{"compound": "Ca3Se2Cl2", "space_group": "R-3m", "method": "ML-r2SCAN+rVV10", "Young's modulus E [GPa]": 46.8}
{"compound": "Ti9Si7", "space_group": "P2/m", "method": "ML-DFT-r2SCAN", "Young's modulus E [GPa]": 255}
{"compound": "C8H13LaO2", "space_group": "P21", "method": "ML-r2SCAN+rVV10", "Young's modulus E [GPa]": 20.6}
{"compound": "Be6Pt5O12", "space_group": "I-43m", "method": "ML-DFT-PBEsol", "Young's modulus E [GPa]": 222}